Surrogate-model predictions

ML-r²SCAN+rVV10 predicts that a Bi(0001) (R-3m)/TiC(100) (Fm-3m) stack has a work of separation of 0.62 J/m².

ML-r²SCAN+rVV10 gives the In2O3(01−12) (corundum type)/Cu3Au(111) interface (remark: this method failed a lab check: a work of adhesion's change between two substrates) a work of separation of 1.58 J/m².

ML-r²SCAN+rVV10 gives a SrO(100) (Fm-3m)/LiI(100) (Fm-3m) stack a work of separation of 0.51 J/m².

ML-r²SCAN+rVV10 gives a MnGa(001) (P4/mmm)/RbDyS2(10-11) (R-3m) stack (remark: this method failed a lab check: work of separation) a work of separation of 1.2 J/m².

ML-r²SCAN+rVV10 predicts that the wurtzite-structured GaN(11−20)/Li(110) interface (remark: this method failed its lab check) has a work of separation of 1.84 J/m².

ML-r²SCAN+rVV10 predicts that an Ag(100) (Fm-3m)/LaPd3(100) (Pm-3m) stack has a work of separation of 3.19 J/m².

ML-r²SCAN+rVV10 predicts that a Pd(110) (Fm-3m)/Cu3VS4(110) (P-43m) stack (remark: this method failed a lab check: work of separation) has a work of separation of 2.23 J/m².

ML-r²SCAN+rVV10 predicts that a PtS(101) (P4_2/mmc)/SrIn2P2(0001) (P6_3/mmc) stack has a work of separation of 1.8 J/m².

ML-r²SCAN+rVV10 predicts that a SrBr2(100) (P4/n)/Ba2NF(0001) (R-3m) stack has a work of separation of 0.76 J/m².

ML-r²SCAN+rVV10 predicts that an ErMg(111) (Pm-3m)/NdHg(111) (Pm-3m) stack has a work of separation of 2.5 J/m².

ML-r²SCAN+rVV10 gives an YPt3(110) (Pm-3m)/ZrAl3(001) (I4/mmm) stack a work of separation of 4.85 J/m².

ML-r²SCAN+rVV10 gives a Cu3TaSe4(110) (P-43m)/BiO2(100) (C2/c) stack a work of separation of 0.82 J/m².

ML-r²SCAN+rVV10 gives Pbcn Mo2C(010) on Fm-3m Co(110) a work of separation of 4.04 J/m².

ML-r²SCAN+rVV10 gives a LuIr2(110) (Fd-3m)/TiIr3(110) (Pm-3m) stack a work of separation of 5.64 J/m².

ML-r²SCAN+rVV10 predicts that an IrGe(001) (Pnma)/Ni3C(11-23) (R-3c) stack has a work of separation of 3.32 J/m².

ML-r²SCAN+rVV10 gives a TiH2(101) (I4/mmm)/TiW(100) (Fd-3m) [bcc (100)] stack a work of separation of 3.02 J/m².

ML-r²SCAN+rVV10 predicts that a Mo2N(001) (I4_1/amd)/AlSb(100) (F-43m) stack (remark: this method failed a lab check: work of separation) has a work of separation of 2.21 J/m².

ML-r²SCAN+rVV10 gives P-4m2 AlInP2(112) [zincblende (110)] on Fm-3m SrTe(100) a work of separation of 0.38 J/m².

ML-r²SCAN+rVV10 predicts that Ia-3 Dy2O3(110) on P-4m2 Si3Ge(112) [diamond structure (110)] has a work of separation of 2.04 J/m².

ML-r²SCAN+rVV10 predicts that a NiB(010) (Cmcm)/SiC2N4(100) (Pn-3m) stack (remark: this method failed a lab check: work of separation) has a work of separation of 0.82 J/m².

ML-r²SCAN+rVV10 predicts that F-43m CdSe(111)A on P-3m1 MgI2(0001) has a work of separation of 0.23 J/m².

ML-r²SCAN+rVV10 gives a TiTe2(0001) (P-3m1)/Ti5Si3(0001) (P6_3/mcm) stack a work of separation of 1.69 J/m².

ML-r²SCAN+rVV10 predicts that a Co2Si(100) (Pnma)/CdUO4(010) (Cmmm) stack (remark: this method failed a lab check: work of separation) has a work of separation of 2.27 J/m².

ML-r²SCAN+rVV10 predicts that a PdSb2(111) (Pa-3)/Mg(0001) (P6_3/mmc) stack has a work of separation of 1.93 J/m².

ML-r²SCAN+rVV10 gives P6/mmm HfB2(10-11) on Pnnm FeSe2(001) (remark: this method failed a lab check: work of separation) a work of separation of 2.2 J/m².

ML-r²SCAN+rVV10 predicts that a NbAs2(20-1) (C2/m)/YB4(001) (P4/mbm) stack has a work of separation of 2.42 J/m².

ML-r²SCAN+rVV10 gives the C(110) (diamond type)/Mo(110) interface (remark: this method failed its lab check) a work of separation of 5.64 J/m².

ML-r²SCAN+rVV10 predicts that Fm-3m Pt(111) on I4/mcm KInTe2(211) (remark: this method failed a lab check: work of separation) has a work of separation of 1.48 J/m².

ML-r²SCAN+rVV10 predicts that a TaTe4(100) (P4/mcc)/Rb2PtCl6(110) (Fm-3m) stack (remark: this method failed a lab check: work of separation) has a work of separation of 0.24 J/m².

ML-r²SCAN+rVV10 predicts that an Ir3Si(001) (I4/mcm)/W(110) (Pm-3n) stack has a work of separation of 6.02 J/m².

ML-r²SCAN+rVV10 gives an In(001) (I4/mmm)/ScN(100) (Fm-3m) stack (remark: this method failed a lab check: work of separation) a work of separation of 0.93 J/m².

ML-r²SCAN+rVV10 gives a Ni3Sn4(20-1) (C2/m)/K2PtS2(011) (Immm) stack (remark: this method failed a lab check: work of separation) a work of separation of 0.66 J/m².